ML estimates for real and hypothetical materials (not calculations):

ML-r2SCAN with HSE06 band edges run on orthorhombic MgGe₂Se₃ [Immm], H interstitial, optimal growth conditions for forming the defect (remark: further charges may be stable) finished: formation energy E_f of the defect with charge -1 for a Fermi level at the top of the valence band = 2.04 eV